Surrogate-model predictions

Task: estimate the surrogate HSE06 hybrid DFT result for a substitutional F impurity at the O site neighboring a substitutional Ti impurity at the Zr site in ZrHfO4 (Pc, monoclinic) (ordered mixed crystal).
Answer: pairing energy for (F_O–Ti_Zr)^+2 from F_O^+1 + Ti_Zr^+1 (> 0 is attractive) 0.13 eV

Task: estimate the estimated HSE06 hybrid DFT result for a substitutional La impurity at the Ge site neighboring H in an interstitial position in rutile GeO2 (P42/mnm, tetragonal).
Answer: pairing energy for neutral defects (> 0 is attractive) 3.73 eV

Task: estimate the estimated HSE06 hybrid DFT result for a substitutional In impurity at the Hf site neighboring a substitutional La impurity at the Hf site in ferroelectric orthorhombic HfO2.
Answer: pairing energy for (In_Hf–La_Hf)^+2 from In_Hf^+1 + La_Hf^+1 (> 0 is attractive) 0.75 eV

Q: What does ML-estimated HSE06 hybrid DFT give for a substitutional Ba impurity at the La site neighboring Cu in an interstitial position in hexagonal La2O3?
A: The pairing energy for (Ba_La–Cu_i)^+2 from Ba_La^0 + Cu_i^+2 (> 0 is attractive) is 0.41 eV.

Q: What does ML-estimated HSE06 hybrid DFT give for a substitutional Mg impurity at the Si site neighboring Be in an interstitial position in 4H-SiC?
A: The pairing energy for neutral defects (> 0 is attractive) is 5.38 eV.

Task: estimate the ML-estimated HSE06 hybrid DFT result for a substitutional As impurity at the Zr site neighboring Zr on the O site in m-ZrO2.
Answer: pairing energy for (As_Zr–Zr_O)^-1 from As_Zr^-1 + Zr_O^0 (> 0 is attractive) 3.3 eV

Q: What does estimated HSE06 hybrid DFT give for a substitutional Na impurity at the Si site neighboring Na in an interstitial position in alpha-quartz SiO2?
A: The pairing energy for neutral defects (> 0 is attractive) is 7.75 eV.

Task: estimate the ML-predicted HSE06 hybrid DFT result for a substitutional Sr impurity at the Ga site neighboring a vacancy on the As sublattice in zinc-blende GaAs (F-43m, cubic).
Answer: pairing energy for (Sr_Ga–V_As)^-2 from Sr_Ga^-1 + V_As^-1 (> 0 is attractive) 0.89 eV

Task: estimate the estimated HSE06 hybrid DFT result for Sc on Al's site next to Si on O's site in alpha-Al2O3 (R-3c).
Answer: pairing energy for neutral defects (> 0 is attractive) 0.48 eV

Q: What does ML-predicted HSE06 hybrid DFT give for a substitutional Ag impurity at the Ga site neighboring a substitutional B impurity at the Ga site in wurtzite GaN?
A: The pairing energy for EF = Ev + Eg/2 (> 0 is attractive) is 0.49 eV.

Task: estimate the ML-HSE06 hybrid DFT result for Zn on a lattice site neighboring Li in an interstitial position in diamond-cubic Ge.
Answer: pairing energy for (Zn_Ge–Li_i)^-1 from Zn_Ge^-2 + Li_i^+1 (> 0 is attractive) 0.71 eV

Q: What does ML-estimated HSE06 hybrid DFT give for Y on Ga's site next to interstitial Li in β-Ga2O3 (C2/m)?
A: The pairing energy for neutral defects (> 0 is attractive) is 0.07 eV.

Task: estimate the ML-predicted HSE06 hybrid DFT result for a substitutional In impurity at the B site neighboring a substitutional Ti impurity at the B site in zinc-blende BN.
Answer: pairing energy for (In_B–Ti_B)^0 from In_B^0 + Ti_B^0 (> 0 is attractive) 0.16 eV

Task: estimate the surrogate HSE06 hybrid DFT result for a substitutional Cl impurity at the N site neighboring a native N interstitial in wurtzite AlN (P63mc, hexagonal).
Answer: pairing energy for (Cl_N–N_i)^-2 from Cl_N^+1 + N_i^-3 (> 0 is attractive) 3.02 eV

Q: What does ML-predicted HSE06 hybrid DFT give for Se on a lattice site neighboring vanadium in an interstitial position in diamond cubic Si?
A: The pairing energy for EF = Ev + Eg/2 (> 0 is attractive) is 0.89 eV.

Task: estimate the ML-predicted HSE06 hybrid DFT result for a substitutional Al impurity at the Sn site neighboring Be in an interstitial position in romarchite (SnO).
Answer: pairing energy for (Al_Sn–Be_i)^+1 from Al_Sn^-1 + Be_i^+2 (> 0 is attractive) 0.98 eV

Task: estimate the surrogate HSE06 hybrid DFT result for a substitutional Sb impurity at the Si site neighboring Li in an interstitial position in β-Si3N4.
Answer: pairing energy for (Sb_Si–Li_i)^0 from Sb_Si^-1 + Li_i^+1 (> 0 is attractive) 1.27 eV

Task: estimate the surrogate HSE06 hybrid DFT result for a substitutional Zr impurity at the Y site neighboring Li in an interstitial position in cubic Y2O3.
Answer: pairing energy for (Zr_Y–Li_i)^0 from Zr_Y^-1 + Li_i^+1 (> 0 is attractive) 0.65 eV

Q: What does ML-predicted HSE06 hybrid DFT give for a substitutional Li impurity at the Si site neighboring Cu in an interstitial position in Si2N2O (Cmc21, orthorhombic)?
A: The pairing energy for (Li_Si–Cu_i)^-4 from Li_Si^-3 + Cu_i^-1 (> 0 is attractive) is -0.39 eV.

Q: What does ML-predicted HSE06 hybrid DFT give for a substitutional Ta impurity at the Zn site neighboring a substitutional Ta impurity at the Zn site in zincite (ZnO)?
A: The pairing energy for neutral defects (> 0 is attractive) is -0.14 eV.